# Approximate values from a learned model for known or invented materials

[ML-r2SCAN with HSE06's shift] amorphous 77.3WO₃–22.7Bi₂O₃ (mol%) (remark: a learned potential made the glass; this method failed a lab check): n (λ = 633 nm) = 2.063
[ML-r2SCAN with HSE06 band edges] O-terminated diamond(110) with a NiP₃ overlayer (remark: this method failed a lab check): p-type SBH = 2.15 eV
[ML-r2SCAN+U] monoclinic CuScInO₄ (space group P2₁/m): modulus of elasticity in tension = 153 GPa
[ML-r2SCAN+rVV10] 3C-Ag(100) on B3 BeTe(110): shortest distance across the interface = 2.49 Å